A fitted model's guesses for possibly hypothetical materials (not first-principles results).

Calculations on RbCd2F5 (Cmcm) with ML-r2SCAN meta-GGA yield a predicted minimum direct band gap of 4.09 eV.

With ML-HSE06+D3, we obtain for ZnAlAsTe (R3m, no. 160) a predicted minimum direct band gap of 2.24 eV.

With ML-HSE06 hybrid DFT, we obtain for Pr2Ti3O9 (P-3c1, no. 165) (remark: 4f levels left out) a predicted minimum direct band gap of 3.96 eV.

Calculations on C8H4Br2O2 (C2/c) with ML-HSE06 hybrid DFT yield a predicted minimum direct band gap of 4.25 eV.